Output of a DFT surrogate (not first-principles results)

When ordered Sn2.5Ge0.5As3.5P4.5 (space group No. 4) is calculated with ML-DFT-r2SCAN, the estimated energy gap is 0.61 eV.
When Na2CdZrF8 (space group No. 82) is calculated with ML-DFT-HSE06, the estimated energy gap is 7.83 eV.
When Ca2PbS3(101) surface (space group No. 62) (from the bulk band edges) is calculated with ML-DFT-HSE06, the ionisation energy is 4.68 eV.
When TiTaO4 (space group No. 13) (T/K = 300) is calculated with ML-r2SCAN+U, the isotopically pure lattice thermal conductivity is 9.6 W m⁻¹ K⁻¹.